Estimates from a network trained on simulations for materials that may not exist:

According to ML-DFT-r2SCAN, BaSnSb₂S₆ (101̄0) (#194) has a VBM depth below vacuum of 5.28 eV.